Ba10Sr2Ca12NiIr3 (space group Cmmm)
functional: ML-DFT-r2SCAN
unscreened plasma frequency: 1.62 eV

W₃Te₂Se₄ (space group Cmcm, No. 63), selenium on the tungsten site
functional: ML-DFT-HSE06
remark: further charges may be stable
E(+/0) - E_VBM: 0.28 eV